Approximate values: calculated results with some random noise added.

What does approximate r²SCAN (VASP, relaxed, spin orbit: False) give for the dopant segregation energy referenced to the bulk of In-doped a-Ti0.50Si0.50/Si contact sample 9 (dopant on Si site 4, layer 3, coordination: 1 Ti + 4 Si)? about -1.65 eV.
As for Se-doped a-Ti0.50Si0.50/Si contact sample 11 (dopant on Si site 3, layer 2, coordination: 3 Ti + 3 Si), the dopant segregation energy referenced to the bulk with approximate HSE06+SOC comes out at about -1.8 eV.
At the approximate r²SCAN (VASP, relaxed) level, the dopant segregation energy referenced to the bulk for the Sb-for-Ge substitution at plane 4, site 3 (1 Ge + 3 Si coordination) in a-Ti0.50(Si,Ge)0.50-on-Si0.5Ge0.5 contact sample 6 is -0.4 eV.
The approximate HSE06+SOC value of the dopant segregation energy referenced to the bulk for substitutional C on Si site 1 (2 Ge and 2 Si neighbors) in layer 3 of the a-Ti0.62(Si,Ge)0.38/Si0.5Ge0.5 interface (sample 1) is about 0.31 eV.
Going by approximate r²SCAN (Ansatz, on VASP's structure, k points: 4), the dopant segregation energy referenced to the bulk for P-doped a-Ti0.50(Si,Ge)0.50/Si0.5Ge0.5 contact sample 3 (dopant on Si site 1, layer 2, neighbors: 4 Si) should be about -1.26 eV.
Approximate r²SCAN (VASP, relaxed, spin orbit: False) | substitutional In on Ge site 4, coordinated by 1 Ti, 1 Ge and 3 Si, in atomic layer 3 of the Si0.5Ge0.5/amorphous Ti0.33(Si,Ge)0.67 interface (sample 4) | dopant segregation energy referenced to the bulk | about -0.5 eV
Entry for the As-for-Si substitution in layer 2 of wide a-Ti0.50Si0.50/Si interface sample 1 (site 7, NN: 2 Ti + 4 Si): approximate r²SCAN (Ansatz, on VASP's structure) dopant segregation energy referenced to the bulk = about -0.59 eV.
Q: What is the approximate HSE06+SOC dopant segregation energy referenced to the bulk for substitutional Sb on Si site 2 (1 Ge and 3 Si neighbors) in layer 3 of the a-Ti0.33(Si,Ge)0.67/Si0.5Ge0.5 interface (sample 4)? A: about -0.54 eV.
Q: What is the approximate r²SCAN (VASP, relaxed) dopant segregation energy referenced to the bulk for sample 4 of the a-Ti0.33(Si,Ge)0.67/Si0.5Ge0.5 contact stack with Sn in place of Si in the amorphous layer (site 7, coordination shell of 4 Ti, 2 Ge and 2 Si)? A: about 0.24 eV.
Approximate r²SCAN (VASP, relaxed) predicts the dopant segregation energy referenced to the bulk for C for Si in the film (site 1, with 1 Ni and 3 Si as neighbours) at a contact of amorphous Ni0.50Si0.50 on Si, sample 3 to be about -0.2 eV.
